At the ML-r2SCAN+U level, VNiO4 in C2/c shows a predicted smallest direct band-gap energy Eg,dir of 0.90 eV.
At the ML-HSE06 hybrid DFT level, CaPClF4 in P2_1/m shows a predicted smallest direct band-gap energy Eg,dir of 5.62 eV.
At the ML-HSE06 hybrid DFT level, Al12CuY8K3O24 in R-3m shows a predicted smallest direct band-gap energy Eg,dir of 1.42 eV.
At the ML-r2SCAN+U level, FeTi2LiO6 in C2/m shows a predicted smallest direct band-gap energy Eg,dir of 2.65 eV.
At the ML-r2SCAN+U+rVV10 level, ZnGa2Te4 in Fd-3m shows a predicted smallest direct band-gap energy Eg,dir of 0.41 eV.
According to ML-r2SCAN meta-GGA, Rb2Cl2F in C2/m has a predicted smallest direct band-gap energy Eg,dir of 3.18 eV.
According to ML-r2SCAN+U, CoLaSeO6 in P-31c has a predicted smallest direct band-gap energy Eg,dir of 3.12 eV.
According to ML-r2SCAN meta-GGA, Mo2Hg2O7 in P2/c has a predicted smallest direct band-gap energy Eg,dir of 2.56 eV.